Neural-network predictions for materials that may not exist.

[ML-r²SCAN] Ba8Ca4Co3Pd6Pt3 [Immm]: interband imaginary permittivity ε″ at 2 eV = 13.2
[ML-r²SCAN] Ca8In3Ga6 [P3m1]: interband imaginary permittivity ε″ at 2 eV = 21.8
[ML-r²SCAN] calcium manganese arsenide CaMn5As3 [P2_1/m, monoclinic]: interband imaginary permittivity ε″ at 2 eV = 13.7
[ML-r²SCAN+rVV10] calcium strontium arsenide Ca2SrAs [P4/mmm, tetragonal]: interband imaginary permittivity ε″ at 2 eV = 5.90
[ML-r²SCAN] Zr-Pd-Sn compound ZrPd8Sn2 [C2/m, monoclinic]: interband imaginary permittivity ε″ at 2 eV = 23.1
[ML-r²SCAN+rVV10] strontium calcium manganese germanide SrCaMnGe [R3m, rhombohedral]: interband imaginary permittivity ε″ at 2 eV = 10.4
[ML-r²SCAN] Cu-Ni-Pd compound Cu7Ni3Pd3 [Immm, orthorhombic]: interband imaginary permittivity ε″ at 2 eV = 17.7
[ML-r²SCAN] Ca4Fe6Ag2Sb8Ir6Pd [Immm, orthorhombic]: interband imaginary permittivity ε″ at 2 eV = 16.3
[ML-r²SCAN] Hf-Ag-Rh compound Hf2Ag5Rh5 [C2/m, monoclinic]: interband imaginary permittivity ε″ at 2 eV = 23.8
[ML-r²SCAN] Zr2Fe3Pd2Pt2 [C2/m]: interband imaginary permittivity ε″ at 2 eV = 23.2
[ML-r²SCAN] La-Pt-Cu-Ga compound La2Pt4CuGa3 [P-4m2, tetragonal]: interband imaginary permittivity ε″ at 2 eV = 13.5
[ML-r²SCAN] ScRhPGa [F-43m]: interband imaginary permittivity ε″ at 2 eV = 16.8